README: all listed values are machine-learned estimates of what the stated method would give and should not be cited as calculations or measurements. Some random noise has been added.

Density functional theory with ML-r²SCAN puts the dopant segregation energy (best interface site relative to the semiconductor interior, negative if the interface is preferred) for the a-Lu₀.₈Ti₀.₂O₁.₆/Si(100) heterointerface hosting Mg occupying one Si site (remark: an idealized interface; a learned potential made the glass) at -1.63 eV.
[ML-r²SCAN] The dopant segregation energy (best interface site relative to the semiconductor interior, negative if the interface is preferred) for the Ga/Si(111) interface with interstitial Ti (remark: an idealized interface) is about -2.3 eV.
The ML-r²SCAN value of the segregation energy (negative when the best interface site is more stable than a site inside the semiconductor) for the a-Ga₀.₉Al₀.₁O₁.₅/Si(100) interface with substitutional Al on the Si site (remark: an idealized interface; a learned potential made the glass) is -1.36 eV.
The short answer is that the ML-r²SCAN segregation energy (negative when the best interface site is more stable than a site inside the semiconductor) for Bi on the Si sublattice at an interface site in the a-ScTaO₄/Si(100) stack (remark: an idealized interface; a learned potential made the glass) is -0.9 eV.
Note on an interstitial H atom at the interface between alpha-FeSi₂ and Si(100) (remark: an idealized interface): interfacial segregation energy (energy at the preferred interface site, taking the semiconductor interior as zero) with ML-r²SCAN is -2.0 eV.
The value we adopt for the ML-r²SCAN best-site segregation energy of an interface between NiSi and SiGe(110) containing a single C interstitial (remark: an idealized interface) is -2.0 eV.
For reference, the ML-r²SCAN segregation energy per atom (most stable interface position minus a position inside the semiconductor) for the O interstitial at an interface site in the Cr/SiGe(110) stack (remark: an idealized interface) is about -1.3 eV.
ML-r²SCAN predicts the segregation energy (minimum dopant energy over interface sites minus its energy within the semiconductor) for interstitial N at the interface between W₂B (relaxed from COD 1511333) and Ge(110) (remark: an idealized interface) to be -2.28 eV.
At the ML-r²SCAN level, the segregation energy (final minus initial energy as the dopant leaves the semiconductor interior for the best interface site) for Mn at an interstitial site at the Si(110) face beneath a layer of NbPt₂ (relaxed from COD 1523673) (remark: an idealized interface) is -1.5 eV.
The predicted interfacial segregation energy (energy at the preferred interface site, taking the semiconductor interior as zero) for interstitial Ni at the buried interface of a-Ga₂O₃-covered Si₃Ge(001) (remark: an idealized interface; a learned potential made the glass), using ML-r²SCAN, is about -0.4 eV.
Here the dopant segregation energy for Tl on Si(100) with the Cl_i defect at the interface (remark: an idealized interface) is given by ML-r²SCAN as -4.7 eV.
With exchange and correlation described by ML-r²SCAN, the segregation energy (final minus initial energy as the dopant leaves the semiconductor interior for the best interface site) for S on the Si sublattice located at the Si(100)/Nb₃Ge boundary (remark: an idealized interface) is -1.8 eV.
